# Approximate values from a learned model for possibly hypothetical materials

[ML-DFT-r2SCAN] NPdSY2 in P4/mmm, tetragonal: lowest plasma frequency ωp = 2.7 eV
[ML-DFT-r2SCAN] Li2Th2Zn15 in R-3m: lowest plasma frequency ωp = 3.4 eV
[ML-DFT-r2SCAN] N8Sc5Zr3 in R-3m, rhombohedral: lowest plasma frequency ωp = 5.8 eV
[ML-DFT-r2SCAN] Ba3CaSe9Zr2 in P-3m1, trigonal: lowest plasma frequency ωp = 1.4 eV
[ML-DFT-r2SCAN] Ag2AsBiS4 in Imma, orthorhombic: lowest plasma frequency ωp = 0.5 eV
[ML-DFT-r2SCAN] La2Mg3Sr in P4/mmm, tetragonal: lowest plasma frequency ωp = 2.3 eV
[ML-DFT-r2SCAN] BaGaPt2Zn in I-4m2, tetragonal: lowest plasma frequency ωp = 4.3 eV
[ML-r²SCAN+rVV10] Bi25La15Sc2Y3 in P6_3/mcm, hexagonal: lowest plasma frequency ωp = 1.4 eV
[ML-DFT-r2SCAN] Cu2SrZn in R3m, rhombohedral: lowest plasma frequency ωp = 3.9 eV
[ML-DFT-r2SCAN] Cu2IrTi3 in Cmmm, orthorhombic: lowest plasma frequency ωp = 2.7 eV
[ML-DFT-r2SCAN] Bi4Pt2Rh in C2/m, monoclinic: lowest plasma frequency ωp = 3.8 eV
[ML-DFT-r2SCAN] PtRhRuTa in Pmmm, orthorhombic: lowest plasma frequency ωp = 5.1 eV
[ML-DFT-r2SCAN] AuCoTi4 in P4/mmm, tetragonal: lowest plasma frequency ωp = 2.2 eV
[ML-DFT-r2SCAN] IrMo5Ti in P4/mmm, tetragonal: lowest plasma frequency ωp = 5.0 eV
[ML-DFT-r2SCAN] CuGa12Ti3 in P4/mmm, tetragonal: lowest plasma frequency ωp = 3.3 eV
[ML-DFT-r2SCAN] AlCuSc2Zn14 in R3, rhombohedral: lowest plasma frequency ωp = 4.0 eV
[ML-DFT-r2SCAN] MgNi2In2 in P4/mbm: lowest plasma frequency ωp = 4.6 eV
[ML-DFT-r2SCAN] AgAl4AuGe4Sc3Y3 in Pm, monoclinic: lowest plasma frequency ωp = 1.8 eV
[ML-DFT-r2SCAN] GaSnW5 in Imma, orthorhombic: lowest plasma frequency ωp = 3.1 eV
[ML-DFT-r2SCAN] Co9Ta in P4/mmm, tetragonal: lowest plasma frequency ωp = 3.2 eV
[ML-DFT-r2SCAN] Ni4Pt3W in C2/m, monoclinic: lowest plasma frequency ωp = 2.7 eV
[ML-DFT-r2SCAN] Fe4Ni6PtO3 in P31m: lowest plasma frequency ωp = 1.6 eV
[ML-DFT-r2SCAN] Hf3N8TaZr4 in R-3m, rhombohedral: lowest plasma frequency ωp = 7.1 eV
[ML-DFT-r2SCAN] Ca3CuO8 in R3m, rhombohedral: lowest plasma frequency ωp = 0.6 eV
[ML-DFT-r2SCAN] Ca3Ag2Ga9 in Pmmn: lowest plasma frequency ωp = 2.5 eV
[ML-DFT-r2SCAN] Al4B16CdMn6 in Cmcm, orthorhombic: lowest plasma frequency ωp = 1.1 eV
[ML-DFT-r2SCAN] Co4Ni3 in P6/mmm, hexagonal: lowest plasma frequency ωp = 5.9 eV
[ML-DFT-r2SCAN] Ga7Pd12Y2 in P-3, trigonal: lowest plasma frequency ωp = 3.0 eV
[ML-DFT-r2SCAN] La2PdPt3Sn4 in P-4m2, tetragonal: lowest plasma frequency ωp = 3.2 eV
[ML-DFT-r2SCAN] Al3Ir4NiRh3 in Pmmn, orthorhombic: lowest plasma frequency ωp = 2.6 eV
[ML-DFT-r2SCAN] Co6Ge8Mn12Nb in P6_3/mcm, hexagonal: lowest plasma frequency ωp = 1.9 eV
[ML-DFT-r2SCAN] Au9CoFeNbZn4 in Ibam, orthorhombic: lowest plasma frequency ωp = 2.9 eV